- ZrSe3 in Cmcm: ML-DFT-HSE06 estimated band gap 0.89 eV
- yttrium gallium telluride YGaTe$_3$ in Cmc2$_1$, #36: ML-HSE06+D3 estimated band gap 1.05 eV
- At$_2$IrRu in Cmcm, #63: ML-DFT-HSE06 estimated band gap 0.00 eV
- CaPo$_4$Y$_2$ in P2/m, #10: ML-DFT-HSE06 estimated band gap 1.02 eV
- Ba2SmSbO6 in P21/c: ML-DD-RSH-CAM (remark: 4f levels left out) estimated band gap 7.17 eV
- P2Te2Se in R-3m: ML-HSE06+D3 estimated band gap 0.58 eV
- Li3Al2P3H10 in P-1: ML-DFT-HSE06 estimated band gap 3.94 eV
- B$_4$BiO$_{12}$Sc$_2$Tm in R-3, #148: ML-DFT-HSE06 (remark: 4f levels left out) estimated band gap 5.49 eV
- Pb$_3$Pd$_2$SSe$_7$ in P-1, #2: ML-DFT-HSE06 estimated band gap 0.37 eV
- C$_8$H$_6$ClN$_3$O in P-1, #2: ML-GW (G₀W₀@r2SCAN) estimated band gap 4.88 eV
- NiGaCr4S8 in F-43m: ML-DFT-HSE06 estimated band gap 1.41 eV
- Rb3Cr(SeH)6 in R-3c: ML-DFT-HSE06 estimated band gap 2.73 eV